Approximate values from a learned model for known or invented materials

We ran ML-r²SCAN on the (112) ScZrCu₆ surface (space group #25) and found that its workfunction is 4.05 eV.
When the (213̄1) HfTiTa surface (space group #189) is calculated with ML-r²SCAN, the workfunction is 3.77 eV.
We ran ML-r²SCAN+rVV10 on the (111) surface of PdAu4 (space group P4/nbm) and found that its workfunction is 5.22 eV.
When the (0001) IrCu₄ surface (space group #166) is calculated with ML-r²SCAN, the workfunction is 4.87 eV.
We ran ML-r²SCAN+rVV10 on the (100) BaCu₈As₄ surface (space group #87) and found that its workfunction is 4.18 eV.
When the (011) surface of Sc9Ti4Ga14 (space group P-1) is calculated with ML-r²SCAN, the workfunction is 3.85 eV.
We ran ML-r²SCAN on the (101̄1) La₃MnSi₅ surface (space group #189) and found that its workfunction is 3.26 eV.
When the (201) Ti₄C₅ surface (space group #55) is calculated with ML-r²SCAN+rVV10, the workfunction is 4.04 eV.